Machine-learning estimates, not calculations

SrGa4 (101) [I4/mmm] grown on Mo (110) [Im-3m] by surrogate r2SCAN+rVV10 => separation work 3.38 J/m^2
CrO2 (110) [P42/mnm] grown on YCuO2 (11-22) [P63/mmc] by surrogate r2SCAN+rVV10 (remark: this method failed a lab check: work of separation) => separation work 2.01 J/m^2
Cd (10-10) [P63/mmc] grown on TaN (10-10) [P-6m2] by surrogate r2SCAN+rVV10 => separation work 1.02 J/m^2
Fm-3m ThGe(100) on I4/mmm TiGa3(101) by surrogate r2SCAN+rVV10 => separation work 2 J/m^2
CoAl (110)/rutile-type SiO2 (100) interface by surrogate r2SCAN+rVV10 (remark: this method failed a lab check: a work of adhesion's change between two substrates) => ideal work of separation (W_sep) 0.44 J/m^2
I4/mcm Mo2B(211) on Pmc21 AlInN2(100) [wurtzite (11-20)] by surrogate r2SCAN+rVV10 (remark: this method failed a lab check: work of separation) => separation work 2.81 J/m^2
P21/m Ir4Si5(100) on P-3m1 ZrTe2(0001) by surrogate r2SCAN+rVV10 => separation work 0.74 J/m^2
RhSi (110) [P213] grown on K2S (111) [Fm-3m] by surrogate r2SCAN+rVV10 (remark: this method failed a lab check: work of separation) => separation work 0.58 J/m^2
Fe(110) on LaGaO3(100) (orthorhombic perovskite structure) by surrogate r2SCAN+rVV10 (remark: this method failed a lab check: a work of adhesion's change between two substrates) => ideal work of separation (W_sep) 1.83 J/m^2
Cr3Si (110) [Pm-3n] grown on Bi (01-12) [R-3m] by surrogate r2SCAN+rVV10 => separation work 3.11 J/m^2
I4/mmm Pt2Si(112) on F-43m BeTe(110) by surrogate r2SCAN+rVV10 (remark: this method failed a lab check: work of separation) => separation work 1.36 J/m^2
Ru (10-10) [P63/mmc] grown on CoSn (10-10) [P6/mmm] by surrogate r2SCAN+rVV10 => separation work 4.77 J/m^2
As (0001) [R-3m] grown on Nb3S4 (11-20) [P63/m] by surrogate r2SCAN+rVV10 => separation work 0.46 J/m^2
PdCoO2 (01-15) [R-3m] grown on SnNb2O6 (100) [C2/c] by surrogate r2SCAN+rVV10 (remark: this method failed a lab check: work of separation) => separation work 1.02 J/m^2
Ta2AlC (0001) [P63/mmc] grown on CdTe (111)B [F-43m] by surrogate r2SCAN+rVV10 (remark: this method failed a lab check: work of separation) => separation work 2.63 J/m^2
PtTe2 (0001) [P-3m1] grown on SiC (111)B [F-43m] by surrogate r2SCAN+rVV10 (remark: this method failed a lab check: work of separation) => separation work 0.86 J/m^2